Surrogate-model predictions

Calculations on a complex of substitutional Sc on the Si site and the Cr interstitial (Sc_{Si}–Cr_{i}) in 4H-silicon carbide with estimated HSE06 yield a complex binding energy for Fermi level at the conduction band minimum (positive means attraction) of 0.44 eV.

With ML-predicted HSE06, we obtain for interstitial Na next to interstitial Si in diamond cubic Si (Fd-3m) a complex binding energy for Na_{i} (q = +1) + Si_{i} (q = +2) -> (Na_{i}–Si_{i}) (q = +3) (positive means attraction) of -0.43 eV.

Calculations on a complex of substitutional As on the Ga site and substitutional Mg on the Ga site (As_{Ga}–Mg_{Ga}) in β-gallium(III) oxide (C2/m, No. 12) with ML-HSE06 yield a complex binding energy for Fermi level in the middle of the gap (positive means attraction) of 0.97 eV.

With ML-HSE06, we obtain for As on Hf's site next to La on Hf's site in monoclinic HfO2 (P21/c) (remark: shallow levels aren't counted) an E(0/+) - E_VBM of 0.78 eV.

Calculations on a complex of substitutional S on the O site and substitutional Sb on the Si site (S_{O}–Sb_{Si}) in alpha-quartz silicon dioxide (P3221, No. 154) with estimated HSE06 yield a complex binding energy for S_{O} (q = 0) + Sb_{Si} (q = 0) -> (S_{O}–Sb_{Si}) (q = 0) (positive means attraction) of 1.2 eV.

Calculations on a complex of the Be interstitial and the Be interstitial (Be_{i}–Be_{i}) in wurtzite gallium(III) nitride (P63mc, No. 186) with estimated HSE06 yield a complex binding energy for Be_{i} (q = +2) + Be_{i} (q = +2) + 2 e⁻ -> (Be_{i}–Be_{i}) (q = +2) (positive means attraction) of -0.2 eV.

Calculations on a complex of substitutional N on the O site and the O self-interstitial (N_{O}–O_{i}) in monoclinic zirconium dioxide (P21/c, No. 14) with ML-predicted HSE06 (remark: shallow levels aren't counted) yield an E(3−/−) - E_VBM of 2.89 eV.

With ML-HSE06, we obtain for Hf on Al's site next to Sc on Al's site in alpha-Al2O3 (R-3c) (remark: shallow levels aren't counted) an E(3−/2−) - E_VBM of 7.92 eV.

Calculations on a complex of a substitutional Te impurity and the H interstitial (Te_{C}–H_{i}) in cubic diamond (carbon) with ML-estimated HSE06 (remark: shallow levels aren't counted) yield an E(0/+) - E_VBM of 4.4 eV.

With ML-predicted HSE06, we obtain for a complex of the Ni interstitial and the Ni interstitial (Ni_{i}–Ni_{i}) in cubic boron nitride (remark: shallow levels aren't counted) an E(+/2+) - E_VBM of 2.06 eV.